Estimated by a model fitted to DFT

ML-r²SCAN+rVV10 predicts that Cmcm hafnium digermanide (010) on Fm-3m Co<sub>2</sub>MnSi (110) has a work of separation of 3.39 J m-2.